Calculated results with some random noise added

monoclinic HfO2, complex of substitutional S on the O site and substitutional Ti on the Hf site (S_{O}–Ti_{Hf}); approximate HSE06 (remark: S_O–Ti_Hf(+6) may not be converged; the host may rearrange around S_O–Ti_Hf(+6); the host may rearrange around S_O(+6); S_O(+6) may not be converged); binding energy (positive if they attract) (S_O(+6) + Ti_Hf(0) → S_O–Ti_Hf(+6)): 1.05 eV